Estimates, from a fitted model

Columns: ML-estimated high-frequency relative permittivity; ML-estimated formation enthalpy [eV/atom]
indium(III) chloride: 3.16 -1.4
Al0.64F0.0078In0.1222Ga0.23N: 4.51 -1.2
ordered Cd0.25Hg0.75Te: 11.8 -0.23
Cs2Zn3(B4O7)4: 2.53 -2.6
In2P4Sr3: 8.5 -1.0
SrFe2Te4: 11.2 -0.62
Gd3BeI11: 4.48 -1.4
Al0.9In0.1N (P63mc): 4.34 -1.5
K4YBeSb3: 6.6 -0.61
palladium pernitride: 16.0 0.36
Cd5Br7: 4.18 -1.0
Zn0.1Cd0.9As2: 11.1 -0.10
SmGa3O6: 3.65 -2.7
Ba2Dy6Nb2Cu3O19: 4.75 -3.1
Co2Ga2O5: 3.94 -1.8
Sm2CoO4: 4.63 -3.0
Ti0.01N0.99: 1.76 0.14
CsP3: 5.1 -0.38
Ba2ZnCd2Te5: 7.6 -1.1
EuZrF7: 2.08 -4.0
Ga0.384Al0.256In0.13B0.23N: 4.74 -0.9
La3.62Y0.38N2Te2S: 7.5 -2.0
CsMn2As4F25: 1.87 -2.4
iodine monofluoride (Cmc21, no. 36): 4.36 -0.9
ScInO3: 3.97 -2.9
Sr2ZrO4: 3.90 -3.5
K3Bi2F9: 2.56 -2.7
TaH8IN4: 3.44 -0.42
Cs2WSe3: 4.67 -1.0
Tm4Er2CuO10 (P21/c, no. 14): 4.06 -3.6
Rb9GdTe6: 3.90 -1.3
Pr3Y3Sb4O15: 4.28 -2.9